ML estimates for known or invented materials.

Calculations on Mg2VF6 [P42/mnm] with ML-r2SCAN+U shifted to the HSE06 gap yield a direct optical absorption coefficient α at λ = 589 nm of 0.0 per μm.